Properties predicted by machine learning for real and hypothetical materials:

Formula  Theory  Remark  Vth change [V]
a-SiO2/(Ge,Sm)Ox/a-HfO2 (interlayer with Ge:Sm = 50:50 and 3.6×10¹⁴ cations cm⁻²)  ML-r2SCAN  a learned potential made the glass; this method failed a lab check; the HfO2 is largely crystalline  -0.263
a-SiO2/(Ag,Nb)Ox/a-HfO2 (interlayer with Ag:Nb = 50:50 and 3.6×10¹⁴ cations cm⁻²)  ML-r2SCAN  a learned potential made the glass; this method failed a lab check; the HfO2 is largely crystalline  -0.636
amorphous SiO2/HfO2 gate stack with NaO_x dipole layer  ML-r2SCAN  a learned potential made the glass; this method failed a lab check; the HfO2 is largely crystalline  -1.634
amorphous SiO2/HfO2 with an oxide layer of 50% Nb and 50% Tm, at 10.9×10¹⁴ cations/cm²  ML-r2SCAN  a learned potential made the glass; this method failed a lab check; the HfO2 is largely crystalline  -0.078
amorphous SiO2/HfO2 with an oxide layer of 75% Gd and 25% Pb  ML-r2SCAN  a learned potential made the glass; this method failed a lab check; the HfO2 is largely crystalline  -0.594
amorphous SiO2/HfO2 with an oxide layer of 75% Ta and 25% Pr  ML-r2SCAN  a learned potential made the glass; this method failed a lab check; the HfO2 is largely crystalline  -0.241
(W,Li)Ox-inserted amorphous SiO2/HfO2 (inserted cations: 75% W, 25% Li)  ML-r2SCAN  a learned potential made the glass; this method failed a lab check; the HfO2 is largely crystalline  -0.494
amorphous SiO2/HfO2 with an oxide layer of 50% Be and 50% La  ML-r2SCAN  a learned potential made the glass; this method failed a lab check; the HfO2 is largely crystalline  -0.354
(Ce,Ta)Ox-inserted amorphous SiO2/HfO2 (inserted cations: 50% Ce, 50% Ta)  ML-r2SCAN  a learned potential made the glass; this method failed a lab check; the HfO2 is largely crystalline  -0.438
amorphous SiO2/HfO2 gate stack with TaO_x dipole layer  ML-r2SCAN  a learned potential made the glass; this method failed a lab check; the HfO2 is largely crystalline  -0.220
(Ag,Sc)Ox-inserted amorphous SiO2/HfO2 (inserted cations: 50% Ag, 50% Sc)  ML-r2SCAN  a learned potential made the glass; this method failed a lab check; the HfO2 is largely crystalline  -0.736
(W,Ti)Ox-inserted amorphous SiO2/HfO2 (inserted cations: 75% W, 25% Ti)  ML-r2SCAN  a learned potential made the glass; this method failed a lab check; the HfO2 is largely crystalline  -0.191